These calculated values have been blurred a little, so none is exact

At the approximate HSE06 level, titanium interstitial migration in 3C-SiC in F-43m (q = +4) shows a 3D migration barrier of 3.7 eV.